Compound & Symmetry & Functional & Result \\
\hline
hafnium zinc antimonide (Hf$_6$ZnSb$_2$) & P$\bar{6}$2m, hexagonal & ML-DFT-r2SCAN & largest principal plasma frequency 4.4 eV \\
scandium zirconium oxide (Sc$_3$ZrO$_6$) & P2$_1$/m, monoclinic & ML-DFT-r2SCAN & R at λ = 650 nm 18 % \\
indium titanium molybdenum oxide (InTiMoO$_6$) & P4$_2$nm, tetragonal & ML-r2SCAN+U & elastic modulus c$_{66}$ 199 GPa \\
Ac$_2$O$_8$PV & I$\bar{4}$m2, tetragonal & ML-DFT-r2SCAN & highest LO phonon frequency at Γ 1081 cm⁻¹ \\